Estimated by a model fitted to DFT

Crystal	Functional	Ideal work of separation [J/m2]
FeRh(100)/CuMnAs(001) stack	surrogate r²SCAN+rVV10	3.6